{"formula": "Ga3SbSe3", "sg": "Cm", "case": "at 300 K", "xc": "ML-r2SCAN+rVV10", "monoisotopic lattice thermal conductivity [W/m-K]": 6}
{"formula": "calcium molybdenum oxide (Ca₂MoO₄)", "sg": "#61", "case": "at T = 300 K", "xc": "ML-r2SCAN+U", "monoisotopic lattice thermal conductivity [W/m-K]": 6}
{"formula": "cesium sodium actinium telluride (CsNaAc₂Te₄)", "sg": "#194", "case": "temperature: 300", "xc": "ML-r2SCAN+rVV10", "isotope-pure κ_ph at T = 300 K, averaged over directions (BTE, r2SCAN) [W/m-K]": 1.1}
{"formula": "Al1 In1 Sb4 Te1 Zn4", "sg": "#24", "case": "temperature: 300", "xc": "ML-DFT-r2SCAN", "isotope-pure κ_ph at T = 300 K, averaged over directions (BTE, r2SCAN) [W/m-K]": 10}
{"formula": "Cu12 Ge3 Ho2 O19 Pd2", "sg": "#227", "xc": "ML-DFT-r2SCAN", "isotope-pure κ_ph at T = 300 K, averaged over directions (BTE, r2SCAN) [W/m-K]": 2.6}
{"formula": "As1 O1", "sg": "#61", "case": "at T = 300 K", "xc": "ML-DFT-r2SCAN", "monoisotopic lattice thermal conductivity [W/m-K]": 1.9}
{"formula": "barium praseodymium zinc oxide (BaPr₂ZnO₅)", "sg": "#140", "case": "at T = 300 K", "xc": "ML-DFT-r2SCAN", "monoisotopic lattice thermal conductivity [W/m-K]": 2.9}
{"formula": "gamma-orthorhombic elemental boron", "xc": "ML-DFT-r2SCAN", "isotope-pure κ_ph at T = 300 K, averaged over directions (BTE, r2SCAN) [W/m-K]": 46}